{"compound": "ordered In0.2Al0.8N", "space_group": "P21", "method": "ML-r²SCAN", "effective mass of a hole (m*h) [m0]": 1.91}
{"compound": "Mg3Co12Re2PtO32", "space_group": "P-3m1", "method": "ML-r2SCAN+U+rVV10", "effective mass of a hole (m*h) [m0]": 7.9}
{"compound": "TcB2O(OH)6·2H2O", "space_group": "P-1", "method": "ML-r2SCAN+rVV10", "effective mass of a hole (m*h) [m0]": 24.1}
{"compound": "K2ThBr4Cl2", "space_group": "C2/m", "method": "ML-r2SCAN+rVV10", "effective mass of a hole (m*h) [m0]": 2.10}
{"compound": "AgSbCl6", "space_group": "C2/m", "method": "ML-r2SCAN+rVV10", "effective mass of a hole (m*h) [m0]": 1.86}
{"compound": "Pb2SiTiO6", "space_group": "P4mm", "method": "ML-r2SCAN, averaged at 300 K, over all directions", "⟨mh*⟩ [m0]": 0.64}
{"compound": "SrRh2O6", "space_group": "P-31m", "method": "ML-r²SCAN", "effective mass of a hole (m*h) [m0]": 3.7}
{"compound": "CsCuCa3F9", "space_group": "C2/m", "method": "ML-r²SCAN", "effective mass of a hole (m*h) [m0]": 38}
{"compound": "CsAgLaBr5", "space_group": "C2/c", "method": "ML-r2SCAN+rVV10", "effective mass of a hole (m*h) [m0]": 3.8}
{"compound": "Cs10InN2Cl8", "space_group": "P32", "method": "ML-r2SCAN+rVV10", "effective mass of a hole (m*h) [m0]": 19.0}
{"compound": "C16H20Cr4MoN4O20", "space_group": "I-42m", "method": "ML-r2SCAN+rVV10", "effective mass of a hole (m*h) [m0]": 19.4}
{"compound": "Li2AgBi9Se5S10", "space_group": "C2/m", "method": "ML-r2SCAN+rVV10", "effective mass of a hole (m*h) [m0]": 0.73}
{"compound": "C2H6OBi", "space_group": "C2/m", "method": "ML-r2SCAN+rVV10", "effective mass of a hole (m*h) [m0]": 1.27}
{"compound": "ScIrS3", "space_group": "Pnma", "method": "ML-r²SCAN", "effective mass of a hole (m*h) [m0]": 1.05}
{"compound": "ZnSiO3", "space_group": "P212121", "method": "ML-r²SCAN", "effective mass of a hole (m*h) [m0]": 5.3}
{"compound": "CsBiCr2O8", "space_group": "P-3", "method": "ML-r²SCAN", "effective mass of a hole (m*h) [m0]": 5.6}
{"compound": "Cd(OH)F", "space_group": "P63mc", "method": "ML-r2SCAN+rVV10", "effective mass of a hole (m*h) [m0]": 2.91}
{"compound": "Cs5SiAs3", "space_group": "Pnma", "method": "ML-r2SCAN+rVV10", "effective mass of a hole (m*h) [m0]": 2.94}
{"compound": "Pu2Cd2Cl3F9", "space_group": "C2/c", "method": "ML-r²SCAN", "effective mass of a hole (m*h) [m0]": 8.2}
{"compound": "CaBi2F8", "space_group": "C2/c", "method": "ML-r²SCAN", "effective mass of a hole (m*h) [m0]": 2.96}
{"compound": "GaScTeO6", "space_group": "P42nm", "method": "ML-r²SCAN", "effective mass of a hole (m*h) [m0]": 1.77}
{"compound": "CdRhPuO6", "space_group": "P-31c", "method": "ML-r²SCAN", "effective mass of a hole (m*h) [m0]": 4.0}
{"compound": "Si6B7P7H36", "space_group": "C2", "method": "ML-r²SCAN", "effective mass of a hole (m*h) [m0]": 6.3}
{"compound": "Mn2(HAsO3)F2", "space_group": "Pnma", "method": "ML-r2SCAN+U", "effective mass of a hole (m*h) [m0]": 11.3}